Estimated by a model fitted to DFT

Q: What does ML-DFT-HSE06 give for a substitutional Hf atom neighboring vanadium in an interstitial position in germanium (Ge) (remark: shallow levels aren't counted)?
A: The (+/0) CTL above the VBM is 0.68 eV.

Q: What does surrogate r2SCAN give for mobile interstitial I in the -1 charge state in GaAs (zinc-blende)?
A: The long-range migration barrier is 0.95 eV.

Q: What does ML-estimated HSE06 give for an aluminum atom occupying an indium site paired with sodium substituting for indium in In0.5Ga0.5As, with In and Ga in alternate (001) planes (the real alloy is mostly random)?
A: The binding energy for E_F pinned at the valence band's top is 0.08 eV.

Task: estimate the surrogate HSE06 result for the Cu-on-Hf substitution as a nearest neighbour of the V_O defect in Hf0.5Zr0.5O2 in hafnia's polar orthorhombic form, with Hf and Zr in alternate (001) planes.
Answer: reaction energy gain for Cu_Hf(-3) + v_O(0) → Cu_Hf–v_O(-3) 1.07 eV

Task: estimate the surrogate HSE06 result for the Be_Ga-Sr_Ga complex in zinc-blende GaP.
Answer: pair binding energy at total charge -2 -0.09 eV

Q: What does surrogate HSE06 give for a Fe atom occupying a Hf site beside substitutional Fe on the Hf sublattice in baddeleyite-type HfO2?
A: The binding energy (positive if they attract) (Fe_Hf(0) + Fe_Hf(+1) → Fe_Hf–Fe_Hf(+1)) is 0.21 eV.

Q: What does ML-estimated r2SCAN give for the As_O–V_O complex [-1] in BeO (P63mc) (wurtzite)?
A: The diffusion barrier is 5.04 eV.

Task: estimate the estimated HSE06 result for Sc on the Ga sublattice directly beside one O atom in an interstitial position in wurtzite GaN.
Answer: binding energy (positive if they attract) (between neutral defects) 0.56 eV

Task: estimate the ML-estimated HSE06 result for the 1NN complex of the Br-on-O substitution with La substituting for Ga in crystalline InGaZnO4, with Ga and Zn ordered in rows (remark: shallow levels aren't counted).
Answer: transition level above valence band (+3/+1) 0.29 eV

Q: What does surrogate HSE06 give for the W_Sn-V_O complex in α-SnO (P4/nmm) (remark: shallow levels aren't counted)?
A: The location of ε(+2/+1) above the valence band edge is 0.44 eV.

Q: What does surrogate HSE06 give for F substituting for Sb adjacent to a single Cl interstitial in zinc-blende GaSb (F-43m)?
A: The binding energy evaluated at the valence band's top is 0.89 eV.

Q: What does estimated HSE06 give for Si at a B site beside Ba on the B site in h-BN (P63/mmc)?
A: The fixed-charge binding energy for Ba_B(+1) + Si_B(+1) → Ba_B–Si_B(+2) is 0.19 eV.

Task: estimate the surrogate HSE06 result for substitutional Hf on the Si site with the Re-on-Si substitution as its nearest neighbour in low quartz (SiO2) (remark: shallow levels aren't counted).
Answer: +3/+2 ionization level above the VBM 0.83 eV

Q: What does ML-estimated HSE06 give for a silicon atom occupying a lanthanum site beside a P_O substitution in hexagonal La2O3?
A: The energy lowering upon pairing, P_O(+3) + Si_La(+1) → P_O–Si_La(+4) is 1.57 eV.

Task: estimate the ML-predicted HSE06 result for interstitial Co next to interstitial F in Si-I (remark: shallow levels aren't counted).
Answer: +2/0 level relative to the VBM 0.26 eV

Q: What does estimated HSE06 give for a vacant gallium site beside molybdenum replacing a gallium atom in beta-Ga2O3 (C2/m)?
A: The association energy for Mo_Ga(+1) + v_Ga(-3) → Mo_Ga–v_Ga(-2) is 1.54 eV.